A fitted model's guesses (not calculations).

At the ML model of a learned potential level, non-crystalline Si31.6Sc6.9O37.5N24 shows a density ρ of 2.81 g/cm3.

At the ML-r²SCAN level, Zn9Ag6B4W5(100) [Amm2, orthorhombic] shows a vacuum work function of 4.39 eV.

According to ML-r2SCAN+rVV10 with HSE06 band edges, a cubic CdO(100)/hexagonal MoTe2(0001) junction has a valence band offset (CdO relative to MoTe2) of -0.37 eV.

At the ML-r²SCAN level, SrRhF6 [Fm-3m, cubic] shows a conduction-band effective mass of 10.7 m_0.

At the ML-r2SCAN+rVV10 level, a cubic PtAl(100)/cubic GaP(100) stack (remark: this method failed a lab check) shows a work of separation W_sep of 1.87 J m-2.

According to ML-r²SCAN, amorphous SiO2/HfO2 with an oxide layer of 75% Th and 25% In (remark: a learned potential made the glass; this method failed a lab check; the HfO2 is largely crystalline) has a Vth change of -0.303 V.

At the ML model of a dielectric-dependent hybrid + spin-orbit coupling level, a β-Ga1.5In0.5O3/β-Ga0.75Al1.25O3 heterostructure grown on β-AlGaO3(001) (remark: this method failed a lab check) shows a valence band offset (β-In0.5Ga1.5O3 relative to β-Al1.25Ga0.75O3) of 0.45 eV.

According to ML-r2SCAN+rVV10, C20H15NO3 [P-1] has an E_f of -0.12 eV per atom.

According to ML-r2SCAN+rVV10, non-crystalline IGZO (Zn:Ga:In = 86:10:4) (remark: a learned potential made the glass) has a formation energy E_f of -1.60 eV per atom.

According to ML-r2SCAN with HSE06 band edges, Y5Si3 on AlGaAs2(110) (remark: this method failed a lab check) has an n-type SBH of 0.66 eV.

At the ML-rev-vdW-DF2 level, HfGeTe4 [Cmc2_1, orthorhombic] shows an E_f of -0.46 eV per atom.

According to ML-HSE06 on a learned potential's paths, Ag vacancy hopping in AgCd2TlS4 [Pmn2_1, orthorhombic] (ion charge: 1, path: the easiest) has an activation barrier for hopping of 1.16 eV.